Output of a DFT surrogate for known or invented materials

We ran ML-DFT-r2SCAN on Ti3Ni2Sb4 (C2/m) and found that its V/N is 18.6 Å³/atom. When Ta4MnGe (P4/mcc) is calculated with ML-DFT-r2SCAN, the V/N is 16.4 Å³/atom. We ran ML-DFT-r2SCAN on Zr2Cr3B (R-3m) and found that its V/N is 14.7 Å³/atom. We ran ML-r2SCAN+U on Ba2Sc3Cr3Ti2O15 (Cmmm) and found that its V/N is 11.5 Å³/atom. We ran ML-DFT-r2SCAN on Dy2Zn6Ga (P-3m1) and found that its V/N is 17.5 Å³/atom. We ran ML-DFT-r2SCAN on AlWN2 (P-31m) and found that its V/N is 9.41 Å³/atom. When Y2MoO6 (P4_2/mnm) is calculated with ML-DFT-r2SCAN, the V/N is 13.6 Å³/atom. When HfZr3Nb (P-1) is calculated with ML-DFT-r2SCAN, the V/N is 22.0 Å³/atom.